# A fitted model's guesses for real and hypothetical materials (not simulated directly)

Calculations on Au<sub>11</sub>ZnGa<sub>4</sub> (No. 35) with ML-r2SCAN yield a density of states at the Fermi level of 0.260 per eV per atom.
Calculations on Sc<sub>4</sub>SiAsTe<sub>2</sub> (No. 10) with ML-r2SCAN yield a density of states at the Fermi level of 0.315 per eV per atom.
With ML-r²SCAN+rVV10 shifted to the HSE06 gap, we obtain for YH<sub>8</sub>C<sub>9</sub>N<sub>2</sub>O<sub>4</sub>F (No. 2) an Abbe's number of 22.3.
Calculations on CaNi(TeO<sub>3</sub>)<sub>2</sub> (No. 1) with ML-r²SCAN+U shifted to the HSE06 gap yield an α at 589 nm (direct transitions only) of 0.0 per μm.
With ML-r2SCAN, we obtain for Y<sub>28</sub>In<sub>6</sub>Co<sub>5</sub>Pt<sub>2</sub> (No. 10) a ρλ figure of merit along the worst transport axis of 71 ×10⁻¹⁶ Ω m².
Calculations on K on Ba's site in BaO (Fm-3m) (in the growth that favours it most) with ML-r²SCAN with HSE06 band edges (remark: further charges may be stable) yield a formation energy E<sub>f</sub> of the defect with charge -1 for a Fermi level at the top of the valence band of 0.98 eV.
Calculations on Ho<sub>Te</sub> in ordered CdTe<sub>0.875</sub>Se<sub>0.125</sub> (No. 216) (growth conditions giving the lowest defect formation energy) with ML-r²SCAN+rVV10 with HSE06 band edges (remark: further charges may be stable) yield a formation energy E<sub>f</sub> of the defect with charge -1 for a Fermi level at the top of the valence band of 4.33 eV.
With ML-r2SCAN, we obtain for TiNb14Cr (Cmmm) a ħω_p (intraband, unscreened) of 5.55 eV.
Calculations on VCo<sub>3</sub>Ba<sub>2</sub> (No. 65) with ML-r2SCAN yield a magnetic moment per atom of 0.001 Bohr magnetons per atom.
With ML-r²SCAN+rVV10, we obtain for Sn(100) bonded to GeO<sub>2</sub>(0001) (quartz structure) (remark: this method failed a lab check) a wetting angle of 119 deg.
Calculations on BaSnRh<sub>2</sub>O<sub>6</sub> (No. 148) with ML-HSE06 yield a theoretical density of 5.98 g cm⁻³.
With ML-r2SCAN, we obtain for La<sub>5</sub>PtAg<sub>2</sub> (No. 55) a R(650 nm) of 64.5 %.
Calculations on the (110) surface of Cs2Ag3 (Immm) with ML-r2SCAN yield a directionally averaged tensile surface stress of 0.33 N/m.
With ML-r2SCAN, we obtain for Ca<sub>3</sub>In<sub>18</sub>Pd<sub>4</sub>Rh<sub>8</sub> (No. 59) an elastic modulus c<sub>33</sub> of 144 GPa.
Calculations on GeV<sub>2</sub>O<sub>5</sub> (No. 63) with ML-HSE06 yield an energetic preference for ferromagnetism over the lowest-lying alternative ordering of -21 meV per magnetic atom.
With ML-r2SCAN, we obtain for IrAu<sub>3</sub> (No. 129) an interband ε<sub>2</sub> at 5 eV of 5.45.